Estimated by a model fitted to DFT

estimated HSE06 hybrid DFT gives interstitial Li next to interstitial O in monoclinic HfO2 (space group P21/c) (remark: shallow levels aren't counted) an E(+1/−1) - E_VBM of 2.12 eV.

ML-estimated HSE06 hybrid DFT predicts that the complex formed by B incorporated on the Si sublattice and Ge incorporated on the C sublattice in 3C-SiC (remark: shallow levels aren't counted) has an E(+1/0) - E_VBM of 0.49 eV.